Estimates, from a fitted model

For each compound: ML-estimated Debye temperature [K]; ML-estimated bulk modulus [GPa]; ML-estimated thermal conductivity [W/(cm K)]
As12CaRu4 is 360 130 0.0348
MgPt3N (magnesium platinum nitride) is 230 190 0.145
ErFe4As12 (erbium iron arsenide) is 410 120 0.0285
Pd3Sb2 (palladium antimonide) is 200 120 0.148
intermetallic GdFePb is 210 68 0.062
EuAl3 is 340 60 0.156
F2 is 160 4.0 0.0233
intermetallic SrPb3Au is 130 47 0.203